Estimates, from a fitted model

Columns: ML-estimated modulus of compression [GPa]; ML-estimated enthalpy of formation ΔH_f [eV/atom]; ML-estimated melting point [K]
La₄Zn₅Ge₄O₂₂ is 110 -2.5 1703
Mg₀.₀₄Ca₀.₉₆N is 69 -0.9 1480
P₀.₉As₀.₁ is 27 -0.04 861
ZnYb2Se4 is 59 -1.6 1557
YbP₅Co₉ is 190 -0.70 1595
SrAs is 46 -1.2 1628
Rb₀.₇Na₁.₃MgPt₂O₆ is 100 -1.5 1424
Pr0.4Ho1.6Ir2O7 is 200 -2.3 1916
Ti₃NiO₆ is 170 -2.9 1801
In0.9Fe0.1Sb (F-43m) is 48 -0.12 736
Ge₃Ni₂ is 140 -0.25 1063
GeMo₂C is 240 -0.16 2009
CO₁.₅N₀.₅ is 6.7 -0.54 205
Cs3ZnH5 (I4/mcm) is 11 -0.32 638
Be₀.₅Zn₀.₅Al₂O₄ is 220 -3.2 2064
KHgBr₃ is 17 -1.2 570